Estimates for ideal, clean interfaces

{"formula": "WC(101̄0) with a Ru₂Si(100) overlayer", "xc": "estimated r2SCAN+rVV10", "work of separation W_sep [J/m^2]": 5}
{"formula": "P63/mmc AuSn(10-10) on P-3m1 MgAl2C2(0001)", "xc": "estimated r2SCAN+rVV10", "remark": "this method failed a lab check: work of separation", "work of separation W_sep [J/m^2]": 1}
{"formula": "hexagonal C(0001) with an Ag(110) overlayer", "xc": "estimated r2SCAN+rVV10", "work of separation W_sep [J/m^2]": 0.5}
{"formula": "Ta(110) with an YbHg(111) overlayer", "xc": "estimated r2SCAN+rVV10", "work of separation W_sep [J/m^2]": 2.5}
{"formula": "Si(111) with a HfN(100) overlayer", "xc": "estimated r2SCAN+rVV10", "remark": "this method failed a lab check: work of separation", "work of separation W_sep [J/m^2]": 2.5}
{"formula": "HfGeTe₄(010) with a FePt(001) overlayer", "xc": "estimated r2SCAN+rVV10", "remark": "this method failed a lab check: work of separation", "work of separation W_sep [J/m^2]": 2.2}
{"formula": "P63/mcm Zr5Si3(10-10) on Fd-3m YPt2(100)", "xc": "estimated r2SCAN+rVV10", "work of separation W_sep [J/m^2]": 3.4}
{"formula": "Fm-3m Pt(110) on P63/mmc MoS2(0001)", "xc": "estimated r2SCAN+rVV10", "remark": "this method failed a lab check: work of separation", "work of separation W_sep [J/m^2]": 1.7}
{"formula": "YB₂(101̄1) with an YSb(100) overlayer", "xc": "estimated r2SCAN+rVV10", "work of separation W_sep [J/m^2]": 1.5}
{"formula": "ZrN(100) with a LuMg(100) overlayer", "xc": "estimated r2SCAN+rVV10", "work of separation W_sep [J/m^2]": 2.3}
{"formula": "K₂S(110) with an Ir(100) overlayer", "xc": "estimated r2SCAN+rVV10", "remark": "this method failed a lab check: work of separation", "work of separation W_sep [J/m^2]": 1.4}
{"formula": "DyNiSb(110) with a Mg₂Ge(110) overlayer", "xc": "estimated r2SCAN+rVV10", "work of separation W_sep [J/m^2]": 1.8}
{"formula": "Pm-3m TmIn3(110) on Pbcn V2C(010)", "xc": "estimated r2SCAN+rVV10", "work of separation W_sep [J/m^2]": 3}
{"formula": "Fm-3m NdSe(100) on I4/mmm Sr2TiO4(001)", "xc": "estimated r2SCAN+rVV10", "remark": "this method failed a lab check: work of separation", "work of separation W_sep [J/m^2]": 0.9}
{"formula": "LiRhO₂(101̄4) with a Ni₃Se₂(101̄1) overlayer", "xc": "estimated r2SCAN+rVV10", "remark": "this method failed a lab check: work of separation", "work of separation W_sep [J/m^2]": 1.5}
{"formula": "KLaO₂(101̄4) with a Ba₃SnO(100) overlayer", "xc": "estimated r2SCAN+rVV10", "remark": "this method failed a lab check: work of separation", "work of separation W_sep [J/m^2]": 0.9}
{"formula": "Pd₇Se₂(001) with a Zn(0001) overlayer", "xc": "estimated r2SCAN+rVV10", "work of separation W_sep [J/m^2]": 2.4}
{"formula": "TiTe₂(0001) with a Fe₃C(010) overlayer", "xc": "estimated r2SCAN+rVV10", "work of separation W_sep [J/m^2]": 1.6}
{"formula": "Ti₅Se₄(110) with a TiSi₂(010) [Cmcm] overlayer", "xc": "estimated r2SCAN+rVV10", "work of separation W_sep [J/m^2]": 2.2}
{"formula": "AlInP₂(001) [zincblende (100)] with a SrTiO₃(110) overlayer", "xc": "estimated r2SCAN+rVV10", "work of separation W_sep [J/m^2]": 0.7}
{"formula": "BaHBr(001) with a bcc W(111) overlayer", "xc": "estimated r2SCAN+rVV10", "remark": "this method failed a lab check: work of separation", "work of separation W_sep [J/m^2]": 0.6}
{"formula": "ZnGeO₃(0001) with a SeO₂(100) overlayer", "xc": "estimated r2SCAN+rVV10", "work of separation W_sep [J/m^2]": 0.4}
{"formula": "AgAlSe₂(101) with a TaRuSb(100) overlayer", "xc": "estimated r2SCAN+rVV10", "work of separation W_sep [J/m^2]": 1.6}
{"formula": "Sc₂C(011̄1) with a HoMg(110) overlayer", "xc": "estimated r2SCAN+rVV10", "work of separation W_sep [J/m^2]": 2}